Machine-learning estimates, not calculations

Crystal, Space group, Case, Functional, Remark, Result
ZrSiO₄, "I4₁/amd, no. 141", "interstitial Br diffusion, zircon-type, q = +3", surrogate r²SCAN, -, migration barrier 1.09 eV
zinc-blende GaSb, -, (Be_{Ga}–S_{Sb}) defect complex, surrogate HSE, -, E_bind (> 0 is attractive) for EF at midgap 0.33 eV
monoclinic HfO₂, "P2₁/c, no. 14", (Ag_{Hf}–B_{Hf}) defect complex, ML-predicted HSE, shallow levels aren't counted, (2-/3-) defect level above the top of the valence band 2.12 eV
wurtzite ZnO, "P6₃mc, no. 186", (Cd_{Zn}–S_{O}) defect complex, ML-predicted HSE, -, E_bind (> 0 is attractive) for neutral defects -0.04 eV
strontium titanium oxide (SrTiO₃), "I4/mcm, no. 140", "interstitial N diffusion, tetragonal, q = +1", ML-predicted r²SCAN, -, migration barrier 1.16 eV
α-Al₂O₃, "R3̄c, no. 167", (Sn_{Al}–Y_{Al}) defect complex, ML-estimated HSE, shallow levels aren't counted, (+/-) defect level above the top of the valence band 5.73 eV
wurtzite GaN, -, (Fe_{Ga}–Mn_{Ga}) defect complex, estimated HSE, -, E_bind (> 0 is attractive) for (Fe_{Ga}-Mn_{Ga})²⁺ formed from Fe_{Ga}⁰ + Mn_{Ga}²⁺ 0.06 eV
BN, F-43m, F on N's site next to Mo on B's site, ML-predicted HSE, -, E_bind (> 0 is attractive) for (F_{N}-Mo_{B})³⁺ formed from F_{N}²⁺ + Mo_{B}⁺ -0.62 eV
wurtzite AlN, P63mc, interstitial C next to interstitial Na, estimated HSE, shallow levels aren't counted, (3+/2+) defect level below the bottom of the conduction band 4.56 eV
bixbyite In₂O₃, "Ia3̄, no. 206", (Y_{In}–Mnᵢ) defect complex, ML-HSE, -, E_bind (> 0 is attractive) for (Y_{In}-Mnᵢ)³⁺ formed from Y_{In}⁰ + Mnᵢ³⁺ 0.12 eV
cadmium telluride (CdTe), "F4̄3m, no. 216", "migration of the N_{Te}–V_{Te} pair, zinc-blende, q = -1", estimated HSE, -, migration barrier 1.93 eV
monoclinic ZrO₂, -, (Mn_{Zr}–Nb_{Zr}) defect complex, ML-estimated HSE, -, E_bind (> 0 is attractive) for (Mn_{Zr}-Nb_{Zr})³⁺ formed from Mn_{Zr}²⁺ + Nb_{Zr}⁺ -0.2 eV
diamond-cubic Ge, "Fd3̄m, no. 227", (S_{Ge}–Nᵢ) defect complex, surrogate HSE, -, E_bind (> 0 is attractive) for neutral defects 1.42 eV
3C-SiC, F-43m, "Ru on C's site next to vanadium (V, which isn't a vacancy) on Si's site", surrogate HSE, shallow levels aren't counted, (+/0) defect level above the top of the valence band 1.97 eV
C, Fd-3m, F on C's site next to interstitial Na, ML-estimated HSE, -, E_bind (> 0 is attractive) for (F_{C}-Naᵢ)²⁻ formed from F_{C}²⁻ + Naᵢ⁺ + e⁻ 5.21 eV
magnesium oxide (MgO), "Fm3̄m, no. 225", (Ti_{Mg}–Coᵢ) defect complex, surrogate HSE, -, E_bind (> 0 is attractive) for EF at midgap -0.19 eV
yttrium oxide (Y₂O₃), "Ia3̄, no. 206", "interstitial S diffusion, bixbyite, q = 0", ML-predicted r²SCAN, -, migration barrier 1.29 eV
tungstenite (WS₂), "P6₃/mmc, no. 194", (Ta_{W}–Y_{W}) defect complex, ML-HSE, -, E_bind (> 0 is attractive) for neutral defects 0.34 eV
diamond cubic Si, Fd-3m, "interstitial Co next to interstitial vanadium (V, which isn't a vacancy)", ML-HSE, -, E_bind (> 0 is attractive) for (Coᵢ-vanadiumᵢ)²⁺ formed from Coᵢ⁺ + vanadiumᵢ⁺ 0.06 eV
alpha-quartz GeO₂, -, (C_{O}–Si_{Ge}) defect complex, ML-HSE, shallow levels aren't counted, (4+/3+) defect level above the top of the valence band 0.19 eV
rhombohedral LaAlO3, R-3c, Fe on Al's site next to Li on Al's site, ML-estimated HSE, shallow levels aren't counted, (3+/2+) defect level above the top of the valence band 0.17 eV
cubic CeO₂, -, (Coᵢ–Liᵢ) defect complex, ML-HSE, shallow levels aren't counted, (4+/3+) defect level below the bottom of the conduction band 2.12 eV
Ga2O3, C2/m, "Se migration by the interstitial mechanism, β-phase, charge +6", ML-estimated r²SCAN, -, migration barrier 2.18 eV
rutile SnO2, P42/mnm, C on Sn's site next to Te on O's site, estimated HSE, -, E_bind (> 0 is attractive) for EF at the VBM 2.52 eV
zinc-blende GaP, -, (V_{Ga}–Fᵢ) defect complex, ML-predicted HSE, -, E_bind (> 0 is attractive) for EF at midgap 0.88 eV
ordered Hf₀.₅Zr₀.₅O₂, "Pc, no. 7", "(Zr_{O}–Naᵢ) defect complex, ordered alloy structure", estimated HSE, shallow levels aren't counted, (7+/5+) defect level above the top of the valence band 2.2 eV
HfSiO₄, "I4₁/amd, no. 141", "interstitial vanadium diffusion, zircon-type, q = +5", ML-r²SCAN, -, migration barrier 1.25 eV
romarchite (SnO), -, (N_{O}–Hᵢ) defect complex, ML-HSE, -, E_bind (> 0 is attractive) for (N_{O}-Hᵢ)⁰ formed from N_{O}⁻ + Hᵢ⁺ 1 eV
B3 AlAs, -, (Li_{Al}–V_{Al}) defect complex, ML-predicted HSE, shallow levels aren't counted, (2-/3-) defect level above the top of the valence band 1.44 eV
2H-MoS₂, "P6₃/mmc, no. 194", (Mg_{Mo}–Oᵢ) defect complex, ML-HSE, -, E_bind (> 0 is attractive) for (Mg_{Mo}-Oᵢ)³⁻ formed from Mg_{Mo}³⁻ + Oᵢ⁰ 0.15 eV
gallium arsenide (GaAs), "F4̄3m, no. 216", "interstitial Fe diffusion, zinc-blende, q = +2", ML-predicted r²SCAN, -, migration barrier 0.61 eV
zinc telluride (ZnTe), "F4̄3m, no. 216", "interstitial In diffusion, zinc-blende, q = +3", surrogate HSE, -, migration barrier 1.15 eV